Note: every value here is a machine-learned estimate of the named method's result; none was calculated or measured. Some random noise has been added.

If you need the binding energy for neutral defects (isolated defects minus complex) for Mg on W's site next to interstitial W in 2H-WSe2 (P63/mmc), surrogate HSE06 gives 4.3 eV.
For the energy of segregation (dopant at the optimal interface site minus dopant in the semiconductor) of interstitial N placed at the SrSi-on-Si(110) interface (remark: an idealized interface), surrogate r2SCAN yields -3.33 eV.
The surrogate HSE06 value of the binding energy (positive if they attract) (between neutral defects) for a substitutional zinc atom complexed with the gold interstitial (Zn_{Ge}–Auᵢ) in germanium is 1.2 eV.
According to surrogate r2SCAN, the interfacial segregation energy for one W atom in an interstitial position at the junction of ZrSi₂ and SiGe(001) (remark: an idealized interface) equals about -2.05 eV.
The surrogate r²SCAN+rVV10 prediction for the work of separation (relaxed separated slabs minus the joined interface, per unit area, with the impurity on its preferred side) of Ta(110) on NaCl(001) with Cl at 0.45 monolayer coverage between them (remark: this method failed a lab check: a work of adhesion's change between two substrates) is about 0.53 J/m².
Entry for Pb(001) on LaB₆(111) with a sheet density of 5.4e14 H atoms per cm² where the two meet (remark: this method has passed no lab check, and failed one on pairs that react): surrogate r²SCAN+rVV10 relaxed interfacial work of separation = about 0.6 J/m².
Turning to an extra Zr atom between lattice sites sitting between the a-Ta₀.₉Nb₀.₁O₂.₅ film and the Si(001) surface (remark: an idealized interface; a learned potential made the glass), the surrogate r2SCAN interface segregation energy (lowest-energy interface site minus semiconductor bulk site) amounts to about -1.5 eV.
Within surrogate r2SCAN, the segregation energy for one Bi atom in place of a host Ge atom located at the Ge(111)/Y boundary (remark: an idealized interface) comes to -0.9 eV.
The segregation energy (negative when the best interface site is more stable than a site inside the semiconductor) for an interface between Zr₃Si₂ and Ge(111) containing Li at an interstitial site (remark: an idealized interface), according to surrogate r2SCAN, is -0.9 eV.
